These calculated values have been blurred a little, so none is exact

According to approximate hybrid DFT (HSE06), a pair made of F at the C position and a missing Si atom in 4H-SiC (remark: v_Si can rearrange into a lower defect) has a binding energy (EF at midgap, positive if bound) of 4.25 eV.

At the approximate hybrid DFT (HSE06) level, a pair made of F at the N position and Si at the Ga position in wurtzite GaN (P6₃mc, #186) shows a binding energy (F(N)²⁺ + Si(Ga)⁺ → (F(N)-Si(Ga))³⁺, positive if bound) of -1.08 eV.